# Approximate values from a learned model

According to ML-r2SCAN, Ga3Ir2Zn3 in Immm has a shear modulus of elasticity of 53 GPa. According to ML-HSE06 with spin-orbit coupling where it matters, averaged at 300 K, Sn(SeCN)2 in P-1 has an average effective mass of holes with the HSE06 hybrid functional of 0.79 m₀. At the ML-r2SCAN level, Fr2KRhF6 in Fm-3m (at 300 K) shows a lattice thermal conductivity κ_pure of isotopically pure material of 1.24 W/(m·K). At the ML-r2SCAN level, SrSn3Br4F4 in P4mm shows an electron band mass of 0.45 m₀. According to ML-r2SCAN with HSE06 band edges, 3C-SiC(001) covered by PtTe2 (remark: this method failed a lab check) has a Schottky barrier height for electrons of 0.38 eV. At the ML-r2SCAN and r2SCAN+rVV10 level, K2CdGeSe4 in Pca21 shows a low-frequency dielectric constant of 8.6. At the ML model of a dielectric-dependent hybrid + spin-orbit coupling level, the junction between BiScO3 and Ba0.5Pb0.5SnO3 grown on SrZr0.25Hf0.75O3(001) (remark: this method failed a lab check) shows a band offset VBM(first layer) − VBM(second layer) of 0.72 eV. At the ML-r2SCAN+rVV10 with HSE06 band edges level, the ZrSiS/1L-InSe junction (remark: this method failed a lab check) shows a Schottky barrier height for electrons of 0.72 eV. According to ML-HSE06, F_{Se} in Mg2P2Se6 in R-3 (remark: further charges may be stable) has a (0/-) CTL above the VBM of 0.87 eV. According to ML-HSE06 + spin-orbit coupling, In0.1875Ga0.8125As0.5625P0.4375/In0.1875Ga0.8125P on GaAs(001) (remark: this method failed a lab check) has a band offset VBM(first layer) − VBM(second layer) of 0.19 eV. At the ML-r2SCAN+rVV10 level, amorphous Zr61Al27Ba12 oxide (remark: a learned potential made the glass) shows an elastic modulus of 117 GPa. At the ML-r2SCAN level, RbY7Si2F30 in R-3m shows an estimated energy gap of 7.64 eV.